Surrogate-model predictions

* hafnium ditelluride (0001)/SmSI(0001): ML-estimated r2SCAN+rVV10 (remark: this method failed a lab check: work of separation) work of separation per unit area 0.18 J/m^2
* P63/mmc RhTe(10-10) on Pm-3m ScF3(110): ML-estimated r2SCAN+rVV10 (remark: this method failed a lab check: work of separation) work of separation per unit area 0.34 J/m^2
* cubic tantalum nitride (100)/calcium peroxide (001): ML-estimated r2SCAN+rVV10 (remark: this method failed a lab check: work of separation) work of separation per unit area 2.6 J/m^2
* YPt3(100)/iron platinum (101): ML-estimated r2SCAN+rVV10 work of separation per unit area 3.39 J/m^2